Neural-network predictions for possibly hypothetical materials (not simulated directly).

Calculations on the (010) surface of CaSc7Nb7O28(SO4) [Fmm2] with ML-DFT (r2SCAN) yield a surface energy of 0.9 J m⁻².
Calculations on Cs7SbTe2 [#36] with ML-r2SCAN+rVV10 yield a ΔH_f of -0.9 eV atom⁻¹.
Calculations on LaV on top of amorphous HfO2 with ML-DFT (r2SCAN) (remark: a learned potential made the glass) yield an unrelaxed W_ad of 3.1 J m⁻².
Calculations on non-crystalline Si30Te32Se38 with an ML model of a learned potential yield a mass density of 3.7 g cm⁻³.